- film of orthorhombic YGe3 (010) on rhombohedral ZnGeO3 (0001): ML-r2SCAN+rVV10 with HSE06 band edges (remark: this method failed a lab check) Schottky barrier height for electrons -0.11 eV
- film of antiperovskite Ti3InN (100) on cubic BP (110), fit 2: ML-r2SCAN+rVV10 with HSE06 band edges (remark: this method failed a lab check) Schottky barrier height for electrons 1.23 eV
- film of L12 CuAu3 (100) on tetragonal GeO2 (100): ML-r2SCAN+rVV10 with HSE06 band edges (remark: this method failed a lab check) Schottky barrier height for electrons -0.11 eV
- film of hexagonal Pm (0001) on orthorhombic BaSiN2 (010): ML-r2SCAN+rVV10 with HSE06 band edges (remark: this method failed a lab check; 4f levels left out) Schottky barrier height for electrons 1.77 eV
- I4/mcm V5Si3(110) on P-4m2 CdZnTe2(100) [zincblende (110)]: ML-r2SCAN+rVV10 with HSE06 band edges (remark: this method failed a lab check) Schottky barrier height for electrons 0.37 eV
- Pnma Ni2Si(101) on C2/m MgMoO4(110): ML-r2SCAN+rVV10 with HSE06 band edges (remark: this method failed a lab check) Schottky barrier height for electrons 1.23 eV
- film of TaN (10-11) (P-62m) on tetragonal ZrO2 (101): ML-r2SCAN+rVV10 with HSE06 band edges (remark: this method failed a lab check) Schottky barrier height for electrons 1.43 eV
- film of γ′-Cu3Al (001) on tetragonal AgAlS2 (103): ML-r2SCAN+rVV10 with HSE06 band edges (remark: this method failed a lab check) Schottky barrier height for electrons 1.51 eV
- Fm-3m Pt(100) on P42/mnm SnO2(100): ML-r2SCAN+rVV10 with HSE06 band edges (remark: this method failed a lab check) Schottky barrier height for electrons 0.25 eV
- I41md NbP(101) on Fm-3m NdN(100): ML-r2SCAN+rVV10 with HSE06 band edges (remark: this method failed a lab check; 4f levels left out) Schottky barrier height for electrons -0.37 eV
- film of L12 ScRh3 (100) on pyroxene-type BiGaO3 (001): ML-r2SCAN+rVV10 with HSE06 band edges (remark: this method failed a lab check) Schottky barrier height for electrons 0.73 eV
- film of tetragonal SrGa4 (112) on hexagonal GdInO3 (10-10): ML-r2SCAN+rVV10 with HSE06 band edges (remark: this method failed a lab check; 4f levels left out) Schottky barrier height for electrons 0.28 eV
- film of cubic Fe4N (100) on orthorhombic Y3TaO7 (010): ML-r2SCAN+rVV10 with HSE06 band edges (remark: this method failed a lab check) Schottky barrier height for electrons 1.54 eV
- film of cubic BaMoO3 (100) on rhombohedral NaScO2 (10-14): ML-r2SCAN+rVV10 with HSE06 band edges (remark: this method failed a lab check) Schottky barrier height for electrons 2.23 eV
- film of cubic Ir (100) on cubic ScN (100): ML-r2SCAN+rVV10 with HSE06 band edges (remark: this method failed a lab check) Schottky barrier height for electrons 0.19 eV
- film of pyrite-type PdAs2 (111) on tetragonal BaS3 (001): ML-r2SCAN+rVV10 with HSE06 band edges (remark: this method failed a lab check) Schottky barrier height for electrons 0.96 eV
- film of cubic LaNi2 (111) on orthorhombic RuP2 (010): ML-r2SCAN+rVV10 with HSE06 band edges (remark: this method failed a lab check) Schottky barrier height for electrons 0.05 eV
- Fm-3m Ag(100) on Cc Cu2GeSe3(010): ML-r2SCAN+rVV10 with HSE06 band edges (remark: this method failed a lab check) Schottky barrier height for electrons 0.05 eV
- film of fcc Au (110) on tetragonal CuBSe2 (101), fit 2: ML-r2SCAN+rVV10 with HSE06 band edges (remark: this method failed a lab check) Schottky barrier height for electrons 1.74 eV
- film of hexagonal YB2 (11-20) on trigonal La2O2S (0001): ML-r2SCAN+rVV10 with HSE06 band edges (remark: this method failed a lab check) Schottky barrier height for electrons 0.85 eV
- film of cubic RuAl (100) on rhombohedral MgPSe3 (0001): ML-r2SCAN+rVV10 with HSE06 band edges (remark: this method failed a lab check) Schottky barrier height for electrons 1.61 eV
- film of NaTl-type LiGa (100) on cubic SrS (100): ML-r2SCAN+rVV10 with HSE06 band edges (remark: this method failed a lab check) Schottky barrier height for electrons 0.77 eV
- film of rock-salt TbTe (100) on rhombohedral Bi2Se3 (0001): ML-r2SCAN+rVV10 with HSE06 band edges (remark: this method failed a lab check; 4f levels left out) Schottky barrier height for electrons -0.95 eV
- Fm-3m Co(111) on P-4m2 AlInP2(001) [zincblende (100)]: ML-r2SCAN+rVV10 with HSE06 band edges (remark: this method failed a lab check) Schottky barrier height for electrons 1.09 eV
- film of fcc Ag (100) on hexagonal CaIn2P2 (0001): ML-r2SCAN+rVV10 with HSE06 band edges (remark: this method failed a lab check) Schottky barrier height for electrons 1.19 eV
- film of fluorite-type NiSi2 (111) on hexagonal AcBr3 (10-10): ML-r2SCAN+rVV10 with HSE06 band edges (remark: this method failed a lab check) Schottky barrier height for electrons 1.70 eV
- film of bcc Nb (110) on thortveitite-type In2Si2O7 (110): ML-r2SCAN+rVV10 with HSE06 band edges (remark: this method failed a lab check) Schottky barrier height for electrons 0.28 eV
- R-3m SrSn2As2(0001) on P21/c Ba3P14(010): ML-r2SCAN+rVV10 with HSE06 band edges (remark: this method failed a lab check) Schottky barrier height for electrons 0.57 eV
- film of orthorhombic Pd3B (010) on trigonal Hf2N2S (0001): ML-r2SCAN+rVV10 with HSE06 band edges (remark: this method failed a lab check) Schottky barrier height for electrons 0.22 eV
- film of hexagonal Be (10-11) on rhombohedral NaRhO2 (10-14): ML-r2SCAN+rVV10 with HSE06 band edges (remark: this method failed a lab check) Schottky barrier height for electrons 1.80 eV
- Fm-3m Pd(111) on 6H SiC(0001)B: ML-r2SCAN+rVV10 with HSE06 band edges (remark: this method failed a lab check) Schottky barrier height for electrons 1.27 eV
- film of NaCl-type ThGe (100) on orthorhombic Zn2SnO4 (001) [spinel (100)]: ML-r2SCAN+rVV10 with HSE06 band edges (remark: this method failed a lab check) Schottky barrier height for electrons -0.08 eV